Surrogate-model predictions for real and hypothetical materials

| Formula | Space group | Functional | Estimated band gap [eV] |
|---|---|---|---|
| CsPdS4V | #140 | ML-HSE06 | 2.3 |